Machine-learning estimates, not calculations

- PrH2 (111)/TaSe3 (001) stack: ML-predicted r2SCAN+rVV10 work of separation 1.51 J/m²
- R-3m YOF(0001) on P4/nmm BiOBr(001): ML-predicted r2SCAN+rVV10 work of separation 0.24 J/m²
- hexagonal Co (10-10)/MgAl2O4 (100) stack: ML-predicted r2SCAN+rVV10 (remark: this method failed a lab check: work of separation) work of separation 2.03 J/m²
- Cu2GeS3 (010)/cubic LaAlO3 (110) stack: ML-predicted r2SCAN+rVV10 work of separation 1.37 J/m²
- Co2MnSn (100)/Ca4As2O (101) stack: ML-predicted r2SCAN+rVV10 (remark: this method failed a lab check: work of separation) work of separation 1.99 J/m²
- Cmcm TiSi2(010) on Fm-3m PmPo(100): ML-predicted r2SCAN+rVV10 work of separation 1.76 J/m²
- W(110) on TiSi(110) (FeB structure): ML-predicted r2SCAN+rVV10 (remark: this method has passed no lab check, and failed one on pairs that react) work of separation 3.91 J/m²
- Os (0001)/ZrN (001) (rock salt structure) stack: ML-predicted r2SCAN+rVV10 (remark: this method has passed no lab check, and failed one on pairs that react) work of separation 3.22 J/m²